These calculated values have been blurred a little, so none is exact.

We report the approximate HSE06+SOC shift of the electron barrier for B_Si at the a-Ti$_{0.50}$Si$_{0.50}$/Si contact (plane 3, site 5, 4 Si neighbours, wide sample 6) as 0.19 eV.
The approximate r²SCAN (VASP, relaxed) value of the shift of the electron barrier for carbon incorporated interstitially in an amorphous Ti$_{0.50}$Ge$_{0.50}$ film contacting Ge (site 1 of sample 2, with 3 titanium and 1 germanium neighbors) is 0.0 eV.
Entry for Si$_{0.5}$Ge$_{0.5}$ contacted by an amorphous Ti$_{0.62}$(Si,Ge)0.38 film containing arsenic on germanium site 2 (adjacent to 4 Ti, 1 Ge and 1 Si, sample 2): approximate r²SCAN (VASP, relaxed, force limit: 0.01) shift of the electron barrier = -0.14 eV.
The predicted shift of the electron barrier for the As-doped a-Ti$_{0.50}$Si$_{0.50}$/Si contact (sample 14, dopant on Si site 4 in plane 4, with 4 Si neighbors), using approximate r²SCAN (VASP, relaxed), is -0.44 eV.
Approximate r²SCAN (VASP, relaxed) | substitutional Sb on Si site 4 (1 Ni, 2 Ge and 2 Si neighbors) in plane 2 of the amorphous Ni$_{0.50}$(Si,Ge)0.50/Si$_{0.5}$Ge$_{0.5}$ interface (sample 4) | shift of the electron barrier | -0.19 eV
At the approximate r²SCAN (VASP, relaxed) level, the shift of the electron barrier for an amorphous Ti$_{0.33}$(Si,Ge)0.67 contact on Si$_{0.5}$Ge$_{0.5}$ (sample 3) with the Ge atom at site 3 of layer 1 (coordinated to 2 Ti, 1 Ge and 2 Si) replaced by Al is 0.26 eV.
With approximate r²SCAN (VASP, unrelaxed), the shift of the electron barrier for the Ga-doped a-Ti$_{0.33}$Si$_{0.67}$/Si contact (sample 1, dopant on Si site 1 in plane 4, with 4 Si neighbors) is 0.6 eV.
With the approximate r²SCAN (Ansatz, on VASP's structure) functional, the shift of the electron barrier for C for Si in plane 1 (site 3, with 2 Y and 3 Si as neighbours) at a contact of amorphous Y0.33Si0.67 on Si, sample 2 works out to -0.43 eV.
The shift of the electron barrier for Si$_{0.5}$Ge$_{0.5}$ contacted by an amorphous Ti$_{0.33}$(Si,Ge)0.67 film containing aluminum on germanium site 6 (adjacent to 3 Ti, 1 Ge and 2 Si, sample 3), according to approximate HSE06+SOC, is 0.25 eV.
With exchange and correlation described by approximate r²SCAN (VASP, relaxed), the shift of the electron barrier for the Sb-doped a-Pt$_{0.50}$Si$_{0.50}$/Si contact (sample 1, dopant on Si site 1 in plane 4, with 4 Si neighbors) is about -1.01 eV.
